Predictions of a model fitted to DFT for real and hypothetical materials.

1. TaPd14Rh4Au (space group Pmm2): ML-r2SCAN states at the Fermi level 1.03 per eV per atom
2. tetragonal NiPdZn4 (space group P-4m2): ML-r2SCAN states at the Fermi level 0.316 per eV per atom
3. orthorhombic Pt2HfGe (space group Cmcm): ML-r2SCAN states at the Fermi level 0.381 per eV per atom
4. triclinic Ni2Rh3Ir2 (space group P-1): ML-r2SCAN states at the Fermi level 1.21 per eV per atom
5. SnYNi2 (space group Amm2): ML-r2SCAN states at the Fermi level 0.571 per eV per atom
6. orthorhombic Sr3Ag4Sn4 (space group Immm): ML-r2SCAN states at the Fermi level 0.445 per eV per atom
7. monoclinic Rh3SnS5 (space group P2/m): ML-r2SCAN states at the Fermi level 0.344 per eV per atom
8. tetragonal BaPtNbAs2 (space group P4/nmm): ML-r2SCAN+rVV10 states at the Fermi level 0.436 per eV per atom
9. Ca2Ag3Sn6 (space group I4mm): ML-r2SCAN states at the Fermi level 0.363 per eV per atom
10. SnPt6Au (space group P4/mmm): ML-r2SCAN states at the Fermi level 0.91 per eV per atom
11. Sc4Ge2In5 (space group P2/m): ML-r2SCAN states at the Fermi level 0.482 per eV per atom
12. YHf2In (space group Pmma): ML-r2SCAN states at the Fermi level 0.695 per eV per atom
13. Y6Ti3Al5CoIr2 (space group Immm): ML-r2SCAN states at the Fermi level 0.611 per eV per atom
14. CeRuH5 (space group Immm): ML-r2SCAN states at the Fermi level 0.397 per eV per atom
15. orthorhombic LaAg5Ga2 (space group Immm): ML-r2SCAN states at the Fermi level 0.418 per eV per atom
16. monoclinic Nd2Ni5Si4 (space group C2/m): ML-r2SCAN states at the Fermi level 0.602 per eV per atom
17. monoclinic Zr8As2Se (space group Pc): ML-r2SCAN states at the Fermi level 0.626 per eV per atom
18. monoclinic MgHfZr4 (space group P2_1/m): ML-r2SCAN states at the Fermi level 1.04 per eV per atom
19. orthorhombic Ti6Ni3Mo5Pd8Pt2 (space group Pmn2_1): ML-r2SCAN states at the Fermi level 0.570 per eV per atom
20. Au6PbSn (space group P4/mmm): ML-r2SCAN states at the Fermi level 0.334 per eV per atom
21. Y3Pd2Ge4 (space group C2/m): ML-r2SCAN states at the Fermi level 0.388 per eV per atom
22. orthorhombic Y11Mg9Se4 (space group Cmmm): ML-r2SCAN states at the Fermi level 0.640 per eV per atom
23. NbPt7In2Rh2 (space group I4/mmm): ML-r2SCAN states at the Fermi level 0.601 per eV per atom
24. tetragonal VW2Sn5C2 (space group P4/mbm): ML-r2SCAN states at the Fermi level 0.381 per eV per atom
25. Hf3Ir8Pd (space group R3m): ML-r2SCAN states at the Fermi level 0.72 per eV per atom
26. orthorhombic YZr2Zn10 (space group Cmcm): ML-r2SCAN states at the Fermi level 0.413 per eV per atom
27. triclinic Y4B9Pd24 (space group P-1): ML-r2SCAN states at the Fermi level 0.342 per eV per atom
28. HfGa8 (space group I4/mmm): ML-r2SCAN states at the Fermi level 0.420 per eV per atom
29. tetragonal Mo2CuGa5 (space group P-4m2): ML-r2SCAN states at the Fermi level 0.104 per eV per atom
30. cubic GdNi3 (space group Pm-3m): ML-r2SCAN states at the Fermi level 0.593 per eV per atom
31. monoclinic NbGa2Co12Mo2Pt (space group P2): ML-r2SCAN states at the Fermi level 0.72 per eV per atom
32. tetragonal Ca2Y4Sb3Ir2 (space group I4/mmm): ML-r2SCAN+rVV10 states at the Fermi level 0.374 per eV per atom